Learned estimates of DFT results for known or invented materials (not simulated directly):

Task: estimate the ML-r²SCAN with HSE06 band edges result for a nickel monoboride/c-BN(110) stack (remark: this method failed a lab check).
Answer: Φ_Bn 2.91 eV